Compound & Symmetry & Case & Functional & Remark & Result \\
\hline
Ra3Sc(BO3)3 & P-1 & at 300 K & ML-r2SCAN meta-GGA & - & lattice thermal conductivity without isotope scattering 1.67 W/(m·K) \\
Ni20P3Sb12Sr7 (51-2) & Cm & - & ML-GGA-PBEsol & - & work function φ 3.83 eV \\
Al0.8Be0.2O0.85N0.37/GaAs heterojunction & - & - & ML-r²SCAN with hybrid band edges & a learned potential made the glass; this method failed a lab check & conduction-edge offset (Al0.8Be0.2O0.85N0.37 relative to GaAs) 1.97 eV \\
CPTi3 & Cmcm & - & ML-r2SCAN meta-GGA & - & predicted bandgap energy 0.00 eV \\